Estimates, from a fitted model

Columns: ML-estimated band gap [electronvolts]; ML-estimated Debye θ [K]
AgLa3SiO7 = 4.03, 369
Na0.3Ag0.7CNO = 3.90, 200
CaAl4Sb2O12 = 5.35, 663
Ag2.23Ba6Sn4.77S16 = 2.02, 213
Ga2Cr2O2Se3 = 1.56, 258
Nb2Zn7Te12 = 1.31, 191
La2CsIrO6 = 0.55, 288
K2Mg0.3Be0.7Ge3Se8 = 2.27, 182
Ba0.5Sr0.5Al2O4 = 6.43, 473
SrTa3(BiO3)4 = 3.26, 312
Ga4C3 (R-3m) = 1.55, 524
PLaS = 1.17, 332
GaAs0.85Bi0.15 = 0.60, 298
tetragonal Cd(TaO3)2 (P42/mnm) = 3.97, 432
SnH5CBr1.6N2Cl1.4 = 2.92, 177
NbN0.8Cl0.2O0.89 = 1.61, 450